A fitted model's guesses for real and hypothetical materials.

Calculations on a Mo(110)/LiF(110) stack with ML-r2SCAN+rVV10 (remark: this method failed a lab check) yield a reversible work per unit area to separate the interface into two free surfaces of 0.69 J m-2.

With ML-r2SCAN+rVV10, we obtain for Ir(111) on NiSi(111) (MnP structure) (remark: this method failed a lab check) a reversible work per unit area to separate the interface into two free surfaces of 4.20 J m-2.

Calculations on Mo(110) on BaWO4(101) (scheelite structure) with ML-r2SCAN+rVV10 (remark: this method failed a lab check) yield a reversible work per unit area to separate the interface into two free surfaces of 0.70 J m-2.

Calculations on a Pt(001)/Al-ended Ta2AlC(0001) stack with ML-r2SCAN+rVV10 (remark: this method failed a lab check) yield a reversible work per unit area to separate the interface into two free surfaces of 5.41 J m-2.

With ML-r2SCAN+rVV10, we obtain for Ag(111) on AlN(11−20) (wurtzite structure) (remark: this method failed a lab check) a reversible work per unit area to separate the interface into two free surfaces of 1.19 J m-2.

Calculations on a Zn(0001)/NaCl(110) stack with ML-r2SCAN+rVV10 (remark: this method failed a lab check) yield a reversible work per unit area to separate the interface into two free surfaces of 0.37 J m-2.

With ML-r2SCAN+rVV10, we obtain for a Pb(001)/KBr(001) stack (remark: this method failed a lab check) a reversible work per unit area to separate the interface into two free surfaces of 0.22 J m-2.

With ML-r2SCAN+rVV10, we obtain for a Co(0001)/N-ended Ta2N(−12−11) stack (remark: this method failed a lab check) a reversible work per unit area to separate the interface into two free surfaces of 3.65 J m-2.

With ML-r2SCAN+rVV10, we obtain for a Nb(110)/Nb2O5(100) stack (remark: this method failed a lab check) a reversible work per unit area to separate the interface into two free surfaces of 3.44 J m-2.

Calculations on a Ba(110)/Zr-ended ZrB2(0001) stack with ML-r2SCAN+rVV10 (remark: this method failed a lab check) yield a reversible work per unit area to separate the interface into two free surfaces of 1.70 J m-2.

With ML-r2SCAN+rVV10, we obtain for an Al3Sc(111)/Ta2O5(110) stack (remark: this method failed a lab check) a reversible work per unit area to separate the interface into two free surfaces of 1.23 J m-2.

With ML-r2SCAN+rVV10, we obtain for Pd(111) on NiGe(011) (MnP structure) (remark: this method failed a lab check) a reversible work per unit area to separate the interface into two free surfaces of 3.18 J m-2.

Calculations on a Ca(001)/KCl(110) stack with ML-r2SCAN+rVV10 (remark: this method failed a lab check) yield a reversible work per unit area to separate the interface into two free surfaces of 0.33 J m-2.

With ML-r2SCAN+rVV10, we obtain for Ce(111) on GaPO4(01−12) (berlinite structure) (remark: this method failed a lab check) a reversible work per unit area to separate the interface into two free surfaces of 2.33 J m-2.

With ML-r2SCAN+rVV10, we obtain for an AgMg(110)/SrO(001) stack (remark: this method failed a lab check) a reversible work per unit area to separate the interface into two free surfaces of 0.76 J m-2.

Calculations on a Mo(110)/SnO2(100) stack with ML-r2SCAN+rVV10 (remark: this method failed a lab check) yield a reversible work per unit area to separate the interface into two free surfaces of 3.60 J m-2.

With ML-r2SCAN+rVV10, we obtain for an Ir(001)/B-ended ZrB2(0001) stack (remark: this method failed a lab check) a reversible work per unit area to separate the interface into two free surfaces of 5.81 J m-2.

Calculations on an Au(111)/W2C(111) stack with ML-r2SCAN+rVV10 (remark: this method failed a lab check) yield a reversible work per unit area to separate the interface into two free surfaces of 2.89 J m-2.

Calculations on Cr(110) on C-ended Ti3AlC(001) (antiperovskite structure) with ML-r2SCAN+rVV10 (remark: this method failed a lab check) yield a reversible work per unit area to separate the interface into two free surfaces of 3.73 J m-2.

Calculations on an Ag(111)/CaZrO3(001) stack with ML-r2SCAN+rVV10 (remark: this method failed a lab check) yield a reversible work per unit area to separate the interface into two free surfaces of 0.80 J m-2.

Calculations on a Na(110)/CaO(001) stack with ML-r2SCAN+rVV10 (remark: this method failed a lab check) yield a reversible work per unit area to separate the interface into two free surfaces of 0.33 J m-2.

With ML-r2SCAN+rVV10, we obtain for a W(110)/MoO2(010) stack (remark: this method failed a lab check) a reversible work per unit area to separate the interface into two free surfaces of 3.19 J m-2.

With ML-r2SCAN+rVV10, we obtain for a Pt(001)/VC(110) stack (remark: this method failed a lab check) a reversible work per unit area to separate the interface into two free surfaces of 4.76 J m-2.

Calculations on a Ru(0001)/α-cristobalite-type SiO2(101) stack with ML-r2SCAN+rVV10 (remark: this method failed a lab check) yield a reversible work per unit area to separate the interface into two free surfaces of 0.44 J m-2.